Approximate values from a learned model for materials that may not exist (not simulated directly):

At the ML-DFT-r2SCAN level, ZnHfSnS4 [Imma] shows a formation energy E_f calculated with spin–orbit coupling (SOC) of -1.11 eV/atom. According to ML-r²SCAN+rVV10, a film of Nb₃Ge(111) on monoclinic HfZrO₄(001) [ferroelectric hafnia (100)] has an interface dipole of -0.60 eV. According to ML-r²SCAN shifted to the HSE06 gap, potassium niobium nitride (KNbN₂) [#166] has a nc(589 nm) of 2.88. According to ML-r²SCAN+rVV10 with HSE06 band edges, Im-3m Nb(110) on Pnma YScO3(001) (remark: this method failed a lab check) has a p-SBH of 4.25 eV.